Estimated by a model fitted to DFT

Q: What does surrogate DFT-r2SCAN give for N migration by the interstitial mechanism in SiC (P63mc) (4H, charge -3)?
A: The migration barrier is 2.48 eV.